Approximate values from a learned model (not calculations).

Within ML-r2SCAN+rVV10, amorphous In79Co11B10 oxide (remark: a learned potential made the glass) is found to have a material density of 6.48 g cm⁻³. Within ML-r2SCAN+rVV10, a-Ge₃Si₇₁Se₂₆ (remark: a learned potential made the glass) is found to have a material density of 3.23 g cm⁻³. amorphous La52Y48 oxynitride with 30% N was studied in ML-r2SCAN+rVV10 (remark: a learned potential made the glass), where its material density equals 5.61 g cm⁻³. Within ML-DFT-r2SCAN, W₃₀Ni₂₇Ti₂₆P₁₇ amorphous alloy (remark: a learned potential made the glass) is found to have a material density of 10.50 g cm⁻³. Within ML-r2SCAN+rVV10, amorphous Al88Si12 oxynitride with 45% N (remark: a learned potential made the glass) is found to have a material density of 3.09 g cm⁻³. a-W₁₃Ga₄As₂₅S₅₈ was studied in ML-r2SCAN+rVV10 (remark: a learned potential made the glass), where its material density equals 3.87 g cm⁻³. Zn₈₁Hf₉P₁₀ amorphous alloy was studied in ML-DFT-r2SCAN (remark: a learned potential made the glass), where its material density equals 7.69 g cm⁻³. Within ML-r2SCAN+rVV10, amorphous 55SiO₂·45HfO₂ (remark: a learned potential made the glass) is found to have a material density of 5.16 g cm⁻³.